Machine-learning estimates, not calculations

We ran surrogate r²SCAN+rVV10 on a L12 ThRh3(100)/cubic SrPd2(100) stack and found that its work of interfacial separation is 3.05 J/m^2. We ran surrogate r²SCAN+rVV10 on a tetragonal Ta2Se(001)/orthorhombic K2PtS2(001) stack (remark: this method failed a lab check: work of separation) and found that its work of interfacial separation is 0.3 J/m^2. We ran surrogate r²SCAN+rVV10 on P42/mnm MoO2(001) on P63/mmc Ti2InN(0001) and found that its work of interfacial separation is 4.03 J/m^2. We ran surrogate r²SCAN+rVV10 on an A15 Nb3Au(100)/monoclinic ZrS3(001) stack (remark: this method failed a lab check: work of separation) and found that its work of interfacial separation is 2.35 J/m^2.